1. Ba3 Se1 Te2 (P$\bar{3}$m1, No. 164), at 300 K: ML-r²SCAN+rVV10 ρc_v 1.01 MJ/(m³ K)